A fitted model's guesses for known or invented materials

We ran ML-r²SCAN+rVV10 with HSE06 band edges on the Co(0001)–1L-WSi2N4 interface (remark: this method failed a lab check) and found that its n-SBH is 1.01 eV. We ran ML-r²SCAN+rVV10 with HSE06 band edges on the PdTe2–1L-MoTe2 interface (remark: this method failed a lab check) and found that its n-SBH is 0.84 eV. We ran ML-r²SCAN+rVV10 with HSE06 band edges on monolayer PdSe2 on Ru(11-20) (remark: this method failed a lab check) and found that its n-SBH is 1.23 eV. When the Rh(111)–1L-MoS2 interface is calculated with ML-r²SCAN+rVV10 with HSE06 band edges (remark: this method failed a lab check), the n-SBH is 0.86 eV. When the TiC(100)–1L-antimonene interface is calculated with ML-r²SCAN+rVV10 with HSE06 band edges (remark: this method failed a lab check), the n-SBH is 0.86 eV. When the Ti(10-11)–1L-Bi2Se3 interface is calculated with ML-r²SCAN+rVV10 with HSE06 band edges (remark: this method failed a lab check), the n-SBH is -0.48 eV. When monolayer InSe on Pd(100) is calculated with ML-r²SCAN+rVV10 with HSE06 band edges (remark: this method failed a lab check), the n-SBH is 0.65 eV. When the CoSi2(111)–1L-MoTe2 interface is calculated with ML-r²SCAN+rVV10 with HSE06 band edges (remark: this method failed a lab check), the n-SBH is 1.08 eV. When the Rh(110)–1L-Bi2Te3 interface is calculated with ML-r²SCAN+rVV10 with HSE06 band edges (remark: this method failed a lab check), the n-SBH is -0.48 eV. When monolayer MoSe2 on AuAl2(111) is calculated with ML-r²SCAN+rVV10 with HSE06 band edges (remark: this method failed a lab check), the n-SBH is 0.64 eV. We ran ML-r²SCAN+rVV10 with HSE06 band edges on the Ni(100)–1L-SnS2 interface (remark: this method failed a lab check) and found that its n-SBH is 0.65 eV. When the Al(110)–1L-GaS interface is calculated with ML-r²SCAN+rVV10 with HSE06 band edges (remark: this method failed a lab check), the n-SBH is 0.48 eV. When the Ru(0001)–1L-α-In2Se3 (tetrahedral In down) interface is calculated with ML-r²SCAN+rVV10 with HSE06 band edges (remark: this method failed a lab check), the n-SBH is 0.15 eV. We ran ML-r²SCAN+rVV10 with HSE06 band edges on the HfN(100)–1L-MoSi2N4 interface (remark: this method failed a lab check) and found that its n-SBH is -0.15 eV. When monolayer TiS3 on Ta2Se is calculated with ML-r²SCAN+rVV10 with HSE06 band edges (remark: this method failed a lab check), the n-SBH is 0.23 eV. When the V(110)–1L-MoS2 interface is calculated with ML-r²SCAN+rVV10 with HSE06 band edges (remark: this method failed a lab check), the n-SBH is 0.90 eV.